Properties predicted by machine learning for real and hypothetical materials (not simulated directly).

compound; theory; E_c − E_F at the interface [eV]
Re(0001)–matlockite-type LaOBr(001) interface; ML-r²SCAN+rVV10 with HSE06 band edges; 1.42
Pb(111)–rock salt-type LiF(110) interface; ML-r²SCAN+rVV10 with HSE06 band edges; 5.95
Re(0001)–X1 oxyorthosilicate-type La2SiO5(−101) interface; ML-r²SCAN+rVV10 with HSE06 band edges; 2.61
W(110) on Ca-ended CaZrO3(010) (orthorhombic perovskite structure); ML-r²SCAN+rVV10 with HSE06 band edges; 1.24
Ru(0001)–fluorite-type CdF2(111) interface; ML-r²SCAN+rVV10 with HSE06 band edges; 0.63
Bi(0001) on YAlO3(100) (orthorhombic perovskite structure); ML-r²SCAN+rVV10 with HSE06 band edges; 3.62
La(111) on Li2SiO3(100) (lithium metasilicate structure); ML-r²SCAN+rVV10 with HSE06 band edges; 1.71
Sc(0001)–thortveitite-type Sc2Si2O7(111) interface; ML-r²SCAN+rVV10 with HSE06 band edges; 1.38
Ag(111) on LiCl(001) (rock salt structure); ML-r²SCAN+rVV10 with HSE06 band edges; 3.91
Mo(110)–rutile-type SnO2(110) interface; ML-r²SCAN+rVV10 with HSE06 band edges; -0.38
Ag(111) on NaTaO3(001) (orthorhombic perovskite structure); ML-r²SCAN+rVV10 with HSE06 band edges; 0.27
Re(0001)–lithium niobate-type LiNbO3(11−20) interface; ML-r²SCAN+rVV10 with HSE06 band edges; 1.09